Surrogate-model predictions

surrogate HSE06 gives K on Hf's site next to interstitial O in monoclinic HfO2 (P21/c) a binding energy (Fermi level at the host's own trapped hole's level) of 0.23 eV.
ML-estimated HSE06 gives an empty O lattice site as a nearest neighbour of substitutional Sn on the Al site in α-Al2O3 (R-3c) an energy lowering upon pairing, Sn_Al(-1) + v_O(0) → Sn_Al–v_O(-1) of 1.88 eV.